| formula | method | remark | predicted Tauc band gap [eV] |
|---|---|---|---|
| Si0.65Y0.27Hf0.08O0.59N0.85 glass | ML-r2SCAN with HSE06's shift | a learned potential made the glass; this method failed a lab check | 4.11 |